Sr8SnGe3Te16 (P21/m) was studied in ML-DD-r²SCANH with spin-orbit coupling, where its estimated band gap equals 0.9 eV.
Within ML-r²SCAN with hybrid band edges, amorphous Dy0.6Hf0.4O1.46N0.16 on monolayer MoSe2 (remark: a learned potential made the glass; this method failed a lab check; 4f levels left out) is found to have a CBO (Dy0.6Hf0.4O1.46N0.16 relative to MoSe2) of 2.7 eV.
W73Co18Mo9 metallic glass (at.%) was studied in ML-DFT (r2SCAN) (remark: a learned potential made the glass; the modulus is about 15% above a fully relaxed glass's), where its elastic modulus (E) equals 212 GPa.
rhombohedral Hf1 P1 Sc1 Te1 (R3m, #160) was studied in ML-DFT (r2SCAN), where its bulk modulus equals 102 GPa.
The (001) surface of Cs2HgTe2 (P-4m2) was studied in ML-r²SCAN+rVV10, where its ionization potential (IP) equals 2.9 eV.
A neutral N vacancy in Hf3Zn2N (P4132) (N-rich) was studied in ML-DFT (r2SCAN), where its formation enthalpy equals 4.3 eV.
rhombohedral Na2 P1 Rb1 Se4 (R3, #146) was studied in ML-r²SCAN+rVV10, where its shear modulus G equals 8 GPa.
rhombohedral As2 Li4 Zn1 (R3m, #160) was studied in ML-r²SCAN+rVV10, quasi-harmonic to first order, where its mean linear thermal expansion coefficient at 300 K from r2SCAN equals 26 ppm/K.
ZrGe2 (021) on top of TmOI (001) was studied in ML-r²SCAN+rVV10 (remark: this method failed a lab check), where its interfacial work of separation equals 0.2 J/m2.
The (20-1) surface of MoP2 (C2/m) was studied in an ML model of the study of adsorption in HSE06 (starting from r²SCAN+rVV10's structures), where its HSE06 ΔE_ads(H) equals -0.3 eV.
A (111)-oriented surface of cubic Ga6 La1 (Pm-3m, #221) was studied in ML-DFT (r2SCAN), where its work function Φ equals 4.1 eV.
a-Al95B2N3 (at.%, density 2.846 g/cm³) was studied in ML-r²SCAN+rVV10 (remark: a learned potential made the glass), where its ΔEf equals 0.1 eV/atom.
the Mg impurity in W at T = 400 K was studied in ML-DFT (r2SCAN), where its free energy of solute segregation to grain boundaries equals -0.8 eV.
the CdC4N2H4Cl2 homobilayer was studied in ML-r²SCAN+rVV10 (remark: this method failed a lab check), where its work of adhesion equals 0.32 J/m2.
Within ML-r²SCAN+rVV10 with HSE06 band edges, the single-layer PtSe2/Zr (0001) interface (remark: this method failed a lab check) is found to have an electron Schottky barrier of 1.3 eV.
a-(ZrO2)0.788(Y2O3)0.152(Nb2O5)0.061 was studied in ML-r²SCAN with HSE06's shift (remark: a learned potential made the glass; this method failed a lab check), where its estimated optical band gap Eg from the Tauc plot equals 4.6 eV.
Within ML-hybrid DFT (HSE06), orthorhombic Co2 Rh1 Sb2 Sc1 (Pmn21, #31) is found to have an estimated band gap of 0.0 eV.
the BaTi0.25Zr0.75O3/PbSnO3 heterojunction, coherently strained to (001)-oriented SrHf0.75Ti0.25O3 was studied in an ML model of a dielectric-dependent hybrid + spin-orbit coupling (remark: this method failed a lab check), where its CBO (PbSnO3 relative to BaZr0.75Ti0.25O3) equals -0.5 eV.
Within ML-r²SCAN with HSE06's shift, a-(La2O3)0.5(Al2O3)0.5 (remark: a learned potential made the glass; this method failed a lab check) is found to have an estimated optical band gap Eg from the Tauc plot of 5.6 eV.
A (100)-oriented surface of orthorhombic Ag1 I3 Rb2 (Pnma, #62) (from the bulk band edges) was studied in ML-r²SCAN+rVV10, where its ionization potential (IP) equals 5.3 eV.
Within ML-DFT (r2SCAN), trigonal In1 Mo3 N5 (P31m, #157) is found to have a formation energy per atom of -0.4 eV/atom.
a-Ge50As21Te29 (at.%) was studied in ML-r²SCAN+rVV10 (remark: a learned potential made the glass), where its ΔEf equals 0.1 eV/atom.
cubic Ir1 Mo1 Ti2 (Fm-3m, #225) was studied in ML-DFT (r2SCAN), where its shear modulus G equals 92 GPa.
Within ML-DFT (r2SCAN), Tl2TiTe3 (P21/m) is found to have a formation energy per atom of -0.6 eV/atom.
Within ML-DFT (r2SCAN), ScIr on AlGaSb2(001) is found to have an interface energy E_int of 0.5 J/m2.
Within ML-hybrid DFT (HSE06), triclinic S2 Te1 (P1, #1) is found to have a high-frequency dielectric constant ε∞ of 7.2.
A (001)-oriented surface of tetragonal Co3 Hf1 La3 Mg7 Zr6 (P4/nmm, #129) was studied in ML-DFT (r2SCAN), where its surface energy σ equals 0.7 J/m2.
Cs4ScPu3S8 (R-3m) was studied in ML-r²SCAN+rVV10, where its formation energy per atom equals -2.0 eV/atom.
Within ML-r²SCAN+rVV10 with HSE06 band edges, the single-layer WSe2/MoSi2 (110) interface (remark: this method failed a lab check) is found to have an electron Schottky barrier of 0.6 eV.
the single-layer phosphorene/Ir (110) interface was studied in ML-r²SCAN+rVV10 with HSE06 band edges (remark: this method failed a lab check), where its electron Schottky barrier equals 0.5 eV.
the NaCl (110)/Ba2ZrO4 (001) interface was studied in ML-r²SCAN+rVV10 with HSE06 band edges, where its VBO (NaCl relative to Ba2ZrO4) equals -1.6 eV.
the Si (100)–Ti2Ga interface was studied in ML-r²SCAN with HSE06 band edges (remark: this method failed a lab check), where its electron Schottky barrier equals 0.3 eV.